Surrogate-model predictions

HfO2 (Pca2_1, #29), iron–sodium defect pair (Fe_i–Na_Hf) | ML-estimated DFT-HSE06 | binding energy (positive if they attract) (Na_Hf(0) + Fe_i(+3) → Na_Hf–Fe_i(+3)): 1.73 eV
4H-SiC, carbon self-interstitial neighboring vanadium incorporated on the carbon sublattice | estimated DFT-HSE06 (remark: shallow levels aren't counted) | transition level above valence band (+1/0): 1.61 eV
ZrSiO4 (I4_1/amd, #141), oxygen–cobalt defect pair (O_i–Co_i) | estimated DFT-HSE06 (remark: shallow levels aren't counted) | transition level above valence band (0/-1): 3.97 eV
wurtzite GaN (P63mc), interstitial Be next to interstitial Mn | estimated DFT-HSE06 | binding energy (positive if they attract) (Be_i(+2) + Mn_i(0) → Be_i–Mn_i(+2)): 0.44 eV
α-Al2O3, lithium–calcium defect pair (Li_Al–Ca_Al) | surrogate DFT-HSE06 | binding energy (positive if they attract) (Ca_Al(-1) + Li_Al(-1) → Ca_Al–Li_Al(-2)): 0.25 eV
HfZrO4 (Pc), Ge on Zr's site next to W on Hf's site, an ordered alloy | ML-DFT-HSE06 (remark: shallow levels aren't counted) | transition level above valence band (+2/+1): 3.23 eV